## Al(111) coating on quartz-structured GeO2(0001)
ML-r2SCAN+rVV10 with HSE06 band edges results
electron barrier: 0.3 eV

## In(101) coating on MgSiN2(100)
ML-r2SCAN+rVV10 with HSE06 band edges results
electron barrier: 3.1 eV

## Fe(110) coating on NaCl(110)
ML-r2SCAN+rVV10 with HSE06 band edges results
electron barrier: 2.2 eV

## CuPd(110) coating on NaTaO3(010)
ML-r2SCAN+rVV10 with HSE06 band edges results
electron barrier: 0.8 eV